Surrogate-model predictions

{"formula": "monoclinic ZrO2", "sg": "P21/c", "case": "P on Zr's site next to Sc on Zr's site", "xc": "surrogate HSE06 hybrid DFT", "remark": "shallow levels aren't counted", "trap level E_t − E_v (2−/4−) [eV]": 5.07}
{"formula": "HfO2", "sg": "P21/c", "case": "B migration by the interstitial mechanism, monoclinic, charge +1", "xc": "ML-estimated HSE06 hybrid DFT", "migration barrier [eV]": 1.36}
{"formula": "hafnon (hafnium silicate)", "case": "Sb_Si-Zr_Hf", "xc": "ML-predicted HSE06 hybrid DFT", "E_b for neutral defects (isolated defects minus complex) [eV]": 0.21}
{"formula": "GaN (gallium nitride)", "case": "Be_Ga-Nb_Ga", "xc": "surrogate HSE06 hybrid DFT", "E_b for Be_Ga^{1-} + Nb_Ga^{2+} → (Be_Ga–Nb_Ga)^{1+} (isolated defects minus complex) [eV]": 1.11}
{"formula": "AlN (aluminum nitride)", "case": "Sc_Al-W_Al", "xc": "ML-predicted HSE06 hybrid DFT", "E_b for Sc_Al^{0} + W_Al^{3+} → (Sc_Al–W_Al)^{3+} (isolated defects minus complex) [eV]": -0.04}
{"formula": "monoclinic HfZrO4 (HZO)", "sg": "Pc, no. 7", "case": "As_Hf-Sr_Hf, an ordered alloy", "xc": "ML-HSE06 hybrid DFT", "E_b for As_Hf^{1-} + Sr_Hf^{2-} → (As_Hf–Sr_Hf)^{3-} (isolated defects minus complex) [eV]": 0.06}
{"formula": "quartz (silica)", "sg": "P3221, no. 154", "case": "Zn_Si-F_i", "xc": "surrogate HSE06 hybrid DFT", "remark": "shallow levels aren't counted", "trap depth E_c − E_t (1−/2−) [eV]": 4.11}
{"formula": "α-Al2O3", "sg": "R-3c", "case": "Be on Al's site next to Fe on Al's site", "xc": "ML-estimated HSE06 hybrid DFT", "E_b for neutral defects (isolated defects minus complex) [eV]": 0.75}